Estimates from a network trained on simulations for real and hypothetical materials.

C2/c Y2SiO5(10-1) on Fm-3m MgO(100) | ML-r²SCAN+rVV10 (remark: this method failed a lab check) | work of interfacial separation: 0.83 J/m^2
VO(CaO₃)·H₂O [P1̄, No. 2] | ML-r²SCAN+U+rVV10 | electron effective mass: 9.3 m_0
RbBi(SeO₄)₂ [P3̄, No. 147] | ML-DFT (r2SCAN) | average LTC at room temperature excluding isotope scattering, from r2SCAN Boltzmann transport calculations: 0.72 W/m·K
Mn5Si3-type Ti₅Si₃(101̄0)/rhombohedral CuInO₂(011̄2) junction | ML-r²SCAN+rVV10 (remark: this method failed a lab check) | work of interfacial separation: 3.43 J/m^2
ReO2 [P21], (10-1) surface | ML-r²SCAN+U | ionization energy: 5.46 eV
La₂Cu₂O₂TeS [P4mm, No. 99], Zr(La), in the growth regime where the defect forms most readily | ML-r²SCAN with HSE06 band edges (remark: further charges may be stable) | defect formation energy at mid-gap: 1.55 eV
YZn on GaAs(110) | ML-DFT (r2SCAN) | γ_int: -1.31 J/m^2
amorphous Zr65Zn35 oxide | ML-r²SCAN with HSE06's shift (remark: a learned potential made the glass; this method failed a lab check) | predicted Tauc gap: 4.93 eV